# Machine-learning estimates

CsIn3Sb2Te2 (No. 120) / ML-r2SCAN+rVV10 / heat of formation -0.52 eV atom⁻¹
Hf6Ti3In2HgC3 (No. 6) / ML-r2SCAN meta-GGA / heat of formation -0.63 eV atom⁻¹
Cd4S3Se (No. 31) / ML-r2SCAN meta-GGA / heat of formation -0.80 eV atom⁻¹
Cs2Rb2BeB2Br4Cl8 (P21/c) / ML-r2SCAN+rVV10 / heat of formation -1.64 eV atom⁻¹
Ag2AuF6 (No. 15) / ML-r2SCAN meta-GGA / heat of formation -1.22 eV atom⁻¹
Ba3Sn2S7 (No. 14) / ML-r2SCAN+rVV10 / heat of formation -1.56 eV atom⁻¹
KBaAmO4 (No. 71) / ML-r2SCANh / heat of formation -2.63 eV atom⁻¹
Rb3Al2H9 (No. 194) / ML-r2SCAN meta-GGA / heat of formation -0.31 eV atom⁻¹
Hf4W7Tc3Ge2 (No. 123) / ML-r2SCAN meta-GGA / heat of formation -0.27 eV atom⁻¹
Ra7SrZr2F18 (C2/c) / ML-r2SCAN meta-GGA / heat of formation -3.82 eV atom⁻¹
NbMn2O5 (C2/c) / ML-r2SCAN+U / heat of formation -2.43 eV atom⁻¹
Ca3Ag6As4S12 (No. 146) / ML-r2SCAN meta-GGA / heat of formation -0.68 eV atom⁻¹
CsSc(SeO3)2 (No. 186) / ML-r2SCAN+rVV10 / heat of formation -1.93 eV atom⁻¹
TlF5 (No. 1) / ML-r2SCAN meta-GGA / heat of formation -1.18 eV atom⁻¹
Cu2GeSeS2 (No. 44) / ML-r2SCAN meta-GGA / heat of formation -0.38 eV atom⁻¹
K2MgHf2S6 (No. 12) / ML-r2SCAN+rVV10 / heat of formation -1.80 eV atom⁻¹